At the ML-r²SCAN+U+rVV10 level, Mn9In8Pt3F32 (space group Pc) shows a zero-point energy of 40.2 meV atom⁻¹.

According to ML-r²SCAN+U, Ni2SrF6 (space group #162) has a zero-point energy of 48.0 meV atom⁻¹.